For AuMg3N: ML-estimated heat of formation ≈ -0.72 eV/atom

For Pd4Ir2La2C (space group No. 225): ML-estimated H_V ≈ 3.46 gigapascals

For AlEu3Sb3 (No. 64): ML-estimated lattice thermal conductivity ≈ 0.83 W/(m K)

For IrHfGe: ML-estimated Debye temperature ≈ 292 K

For CoO2.982Sm0.3Tb0.7: ML-estimated heat of formation ≈ -2.6 eV/atom

For CrNa2Te4: ML-estimated refractive index n ≈ 3.2

For KSeF5: ML-estimated shear modulus ≈ 7.2 gigapascals

For MnRbBrO4: ML-estimated heat of formation ≈ -1.2 eV/atom